Within ML-r²SCAN, amorphous Al2O3-ZnO-B2O3 (molar ratio 36.6:50.7:12.7) (remark: a learned potential made the glass) is found to have an εs of 9.

amorphous S39Ge30Si22Te9 was studied in ML-r²SCAN (remark: a learned potential made the glass), where its εs equals 11.

Within ML-r²SCAN, amorphous Ga55Zr23Se22 (remark: a learned potential made the glass) is found to have an εs of 19.

Within ML-r²SCAN, amorphous Ta2O5-TiO2-HfO2 (molar ratio 29.9:45.5:24.7) (remark: a learned potential made the glass) is found to have an εs of 21.

amorphous TeO2-Bi2O3 (molar ratio 92.5:7.5) was studied in ML-r²SCAN (remark: a learned potential made the glass), where its εs equals 24.

Within ML-r²SCAN, amorphous Si0.75B0.21H0.04 (density 2.071 g/cm³) (remark: a learned potential made the glass) is found to have an εs of 17.

amorphous Ta58Sn21Hf16Ga5 oxide was studied in ML-r²SCAN (remark: a learned potential made the glass), where its εs equals 17.

amorphous SiO2-doped TiO2 (21 mol% SiO2) was studied in ML-r²SCAN (remark: a learned potential made the glass), where its εs equals 20.